Surrogate-model predictions

Formula  Space group  System  Theory  Migration barrier [eV]
HfO₂  P2₁/c, no. 14  diffusion of interstitial Co, monoclinic, q=+1  ML-estimated r2SCAN  2.96
CoSi₂  Fm3̄m, no. 225  vacancy-assisted diffusion of substitutional H on Co sites, fluorite-type  estimated r2SCAN  2.15
YF₃  Pnma, no. 62  diffusion of interstitial Sb, orthorhombic, q=+3  estimated HSE06  1.72
ZrO₂  P2₁/c, no. 14  diffusion of interstitial Pd, monoclinic, q=+3  ML-predicted HSE06  3.24
ZnSe  F-43m  Ag migration by the interstitial mechanism, zinc-blende, charge +2  ML-estimated r2SCAN  0.45
GaN  -  vacancy-assisted diffusion of substitutional W on Ga sites, q=-3  ML-HSE06  2.8
Si  -  diffusion of interstitial Al, q=0  surrogate r2SCAN  1.33
ZnO  -  diffusion of interstitial Pd, q=+2  ML-estimated HSE06  1.04
YOF  R-3m  S migration by the interstitial mechanism, rhombohedral, charge 0  ML-predicted r2SCAN  1.11
TiO₂  P4₂/mnm, no. 136  vacancy-assisted diffusion of substitutional Y on Ti sites, rutile, q=-5  ML-HSE06  2
AlN  -  diffusion of interstitial Si, q=-2  ML-estimated r2SCAN  1.41
TaN  P-6m2  Cr migration by the vacancy mechanism, WC-type, on N's site, paired with a vacancy of N  ML-r2SCAN  4.82
ZnTe  -  vacancy-assisted diffusion of substitutional S on Te sites, q=-2  ML-predicted r2SCAN  2.21
CaF₂  Fm3̄m, no. 225  diffusion of interstitial Au, fluorite-type, q=-1  ML-predicted HSE06  1.09
Rh  -  vacancy-assisted diffusion of substitutional vanadium on Rh sites  ML-estimated r2SCAN  1.68
MoS2  P63/mmc  Al migration by the interstitial mechanism, bulk 2H, charge +3  ML-predicted r2SCAN  1.2